# ML estimates for possibly hypothetical materials

formula	symmetry	functional	elastic stiffness C12 [GPa]
HgICl	Cmc21	ML-r2SCAN+rVV10	9